Rough figures, taken from calculations and perturbed at random

polar orthorhombic HfO2, N on the O site paired with Si substituting for Hf by approximate HSE06 (remark: N_O–Si_Hf(+4) has rearranged away from the named sites) → +4/+3 thermodynamic level below the CBM 4.21 eV
4H-SiC, vacancy of C next to a vacancy of C by approximate HSE06 → reaction energy gain for v_C(0) + v_C(+1) → v_C–v_C(+1) 1.93 eV
monoclinic ZrO2, Al on Zr's site next to Ga on Zr's site by approximate HSE06 (remark: the host may rearrange around Al_Zr–Ga_Zr(+1)) → +1/0 ionization level above the VBM 0.59 eV
θ-Al2O3, F in place of one O atom next to a vacancy on the O site by approximate HSE06 → binding energy (positive if they attract) (F_O(-1) + v_O(0) → F_O–v_O(-1)) 1.05 eV
wurtzite GaN, B on Ga's site next to interstitial N by approximate HSE06 → pair binding energy at total charge +1 1.17 eV
2H-WSe2, P_Se-V_Se pair by approximate HSE06 → complex binding energy, P_Se(-1) + v_Se(0) → P_Se–v_Se(-1) 0.43 eV
zinc-blende GaAs, +2 state of the interstitial Ru atom by approximate r2SCAN (remark: At the highest saddle the closed shell isn't the lowest electronic state; If the spin changes on the way, to 2 unpaired electrons, the barrier in r2SCAN in the smaller cell could be as low as 1.29 eV; If the spin changes on the way, to 4 unpaired electrons, the barrier in r2SCAN in the smaller cell could be as low as 1.36 eV) → migration energy (in all three dimensions) 1.4 eV
Sc2O3 (Ia-3), Y_Sc + V_Sc complex [-3], bixbyite by approximate HSE06 → activation energy for migration (along [1 1 -1]) 3.2 eV